Formula; Symmetry; Functional; E_form [eV/atom]
C₉H₂₁AuCu₅P; Cc; ML-r2SCAN+rVV10; -0.03